Machine-learning estimates, not calculations

Task: estimate the ML-estimated hybrid DFT (HSE06) result for Be on Hf's site next to S on O's site in monoclinic HfO2 (space group P21/c).
Answer: binding energy (positive if they attract) (between neutral defects) 4.46 eV

Q: What does estimated DFT (r2SCAN) give for sulfur interstitial migration in tetragonal zirconium oxide (q = +2)?
A: The migration barrier is 1.36 eV.

Task: estimate the ML-predicted hybrid DFT (HSE06) result for substitutional vanadium on the silicon site complexed with chlorine in an interstitial position in 4H-carborundum (space group P6₃mc, No. 186) (remark: shallow levels aren't counted).
Answer: transition level below conduction band (+1/0) 1.69 eV

Task: estimate the ML-estimated hybrid DFT (HSE06) result for S on O's site next to interstitial Cu in α-Al2O3 (space group R-3c).
Answer: binding energy (positive if they attract) (S_O(+2) + Cu_i(+2) → S_O–Cu_i(+4)) -0.92 eV

Q: What does surrogate hybrid DFT (HSE06) give for a vacancy of O next to interstitial H in α-quartz SiO2 (space group P3221)?
A: The binding energy (positive if they attract) (between neutral defects) is 1.08 eV.

Task: estimate the ML-predicted hybrid DFT (HSE06) result for Zn on Si's site next to interstitial Cl in diamond cubic Si (space group Fd-3m).
Answer: binding energy (positive if they attract) (between neutral defects) 2.12 eV